# Surrogate-model predictions for known or invented materials

At the ML-r²SCAN level, KHfO(PO4) in C2/c shows an estimated Eg^dir (with SOC) of 5.30 eV.
At the ML-HSE level, orthorhombic Fr1 Hf1 K1 Se3 in Cmcm shows an estimated Eg^dir (with SOC) of 2.30 eV.
According to ML-HSE, monoclinic Be1 F1 I1 in C2/m has an estimated Eg^dir (with SOC) of 5.20 eV.
At the ML-HSE level, orthorhombic As2 Mg1 O6 in Pnnm shows an estimated Eg^dir (with SOC) of 4.55 eV.
According to ML-r2SCAN+rVV10, xilingolite (Pb3Bi2S6) has an estimated Eg^dir (with SOC) of 0.37 eV.
At the ML-r2SCAN+rVV10 level, trigonal Ca2 Mg1 Te3 in P-3m1 shows an estimated Eg^dir (with SOC) of 2.64 eV.
At the ML-HSE level, trigonal Br8 Cs1 Tl3 in P-3m1 shows an estimated Eg^dir (with SOC) of 2.41 eV.
At the ML-r2SCAN+rVV10 level, tetragonal Mg5 Sb2 Se1 Te1 in P4/mmm shows an estimated Eg^dir (with SOC) of 1.05 eV.